compound & functional & work of adhesion W$_{adh}$ for rigid separation [J m⁻²] \\
\hline
monolayer HfSe$_{2}$ in contact with TaN(110) & ML-r2SCAN+rVV10 & 1.58 \\
monolayer MoTe$_{2}$ in contact with Sn(101) & ML-r2SCAN+rVV10 & 0.40 \\
monolayer MoSe$_{2}$ in contact with Cu$_{3}$Au(111) & ML-r2SCAN+rVV10 & 0.79 \\
monolayer GaTe in contact with Ni(110) & ML-r2SCAN+rVV10 & 1.38 \\
monolayer MoSi2N4 on Bi(01-12) & ML-r2SCAN+rVV10 & 0.29 \\
monolayer BiOI in contact with Au(111) & ML-r2SCAN+rVV10 & 0.43 \\
monolayer MoSSe (S side down) in contact with VSe$_{2}$ & ML-r2SCAN+rVV10 & 0.31 \\
monolayer PtS2 on AuIn2(111) & ML-r2SCAN+rVV10 & 0.61 \\
monolayer ZrS$_{2}$ in contact with NbSe$_{2}$ & ML-r2SCAN+rVV10 & 0.25 \\
monolayer SnSe in contact with Mg(0001) & ML-r2SCAN+rVV10 & 0.66 \\
monolayer HfSe$_{2}$ in contact with VTe$_{2}$ & ML-r2SCAN+rVV10 & 0.27 \\
monolayer PtS2 on ZrN(100) & ML-r2SCAN+rVV10 & 2.12 \\
monolayer MoSe$_{2}$ in contact with W(100) & ML-r2SCAN+rVV10 & 2.07 \\
monolayer WSe$_{2}$ in contact with Sc(0001) & ML-r2SCAN+rVV10 & 1.82 \\
monolayer α-In$_{2}$Se$_{3}$ (tetrahedral In down) in contact with NiSi$_{2}$(110) & ML-r2SCAN+rVV10 & 0.33 \\
monolayer PbI$_{2}$ in contact with Ti$_{2}$CCl$_{2}$ & ML-r2SCAN+rVV10 & 0.19 \\
monolayer MoSi2N4 on RhTe2 & ML-r2SCAN+rVV10 & 0.29 \\
monolayer PtTe$_{2}$ in contact with VS$_{2}$ & ML-r2SCAN+rVV10 & 0.34 \\
monolayer HfSe$_{2}$ in contact with Mg(0001) & ML-r2SCAN+rVV10 & 0.55 \\
monolayer BiOCl in contact with Au(110) & ML-r2SCAN+rVV10 & 0.44 \\
monolayer PtSe$_{2}$ in contact with Rh(100) & ML-r2SCAN+rVV10 & 1.95 \\
monolayer SnS on Zn(10-10) & ML-r2SCAN+rVV10 & 0.52 \\
monolayer ZrSe$_{2}$ in contact with TaC(100) & ML-r2SCAN+rVV10 & 1.03 \\
monolayer MoSSe (Se side down) on Y(10-10) & ML-r2SCAN+rVV10 & 1.78 \\
monolayer HfSe$_{2}$ in contact with Ta$_{2}$Se & ML-r2SCAN+rVV10 & 0.38 \\
monolayer PdS$_{2}$ in contact with Bi(01$\bar{1}$2) & ML-r2SCAN+rVV10 & 0.37 \\
monolayer PtS$_{2}$ in contact with Sn(101) & ML-r2SCAN+rVV10 & 0.48 \\
monolayer BiOCl in contact with Pt$_{3}$Sn(111) & ML-r2SCAN+rVV10 & 0.34 \\
monolayer GaTe in contact with AuAl$_{2}$(111) & ML-r2SCAN+rVV10 & 0.44 \\
monolayer SnS$_{2}$ in contact with CoSi$_{2}$(111) & ML-r2SCAN+rVV10 & 0.90 \\
monolayer ZrNCl in contact with Cu(100) & ML-r2SCAN+rVV10 & 0.44 \\
monolayer PdSe$_{2}$ in contact with TiN(100) & ML-r2SCAN+rVV10 & 1.42 \\